ML-r²SCAN+rVV10 predicts that amorphous In57Se30Te13 (remark: a learned potential made the glass) has an E of 36 GPa. ML-r²SCAN+rVV10 predicts that a-Si-Mg-O-N (cation ratio Si:Mg = 91:9, N/(N+O) = 0.68) (remark: a learned potential made the glass) has an E of 195 GPa. ML-r²SCAN+rVV10 gives amorphous Si91B4Mo5 oxide (remark: a learned potential made the glass) an E of 63 GPa. ML-r²SCAN+rVV10 gives a-Si0.627N0.373:H (17 at.% H, density 2.310 g/cm³) (remark: a learned potential made the glass) an E of 122 GPa. ML-r²SCAN+rVV10 gives amorphous B56Zn44 oxynitride with 54% N (remark: a learned potential made the glass) an E of 93 GPa. ML-r²SCAN+rVV10 predicts that a-Ga–Si–Te–Se (19 at.% Ga, 6 at.% Si, 58 at.% Te and 17 at.% Se) (remark: a learned potential made the glass) has an E of 21 GPa. ML-r²SCAN+rVV10 predicts that amorphous Zn48Cu40Si12 oxide (remark: a learned potential made the glass) has an E of 80 GPa. ML-r²SCAN+rVV10 predicts that a-W0.53K0.27Ge0.2Ox (remark: a learned potential made the glass) has an E of 30 GPa. ML-r²SCAN+rVV10 predicts that a-Ta–Mg (55 at.% Ta and 45 at.% Mg, density 2.577 g/cm³) (remark: a learned potential made the glass) has an E of 103 GPa. ML-r²SCAN+rVV10 predicts that amorphous B58Si24Ga18 oxide (remark: a learned potential made the glass) has an E of 40 GPa. ML-r²SCAN+rVV10 gives amorphous Hf41B32Al27 oxide (remark: a learned potential made the glass) an E of 120 GPa. ML-r²SCAN+rVV10 gives a-Hf0.56Al0.24Zr0.15La0.05Ox (remark: a learned potential made the glass) an E of 144 GPa.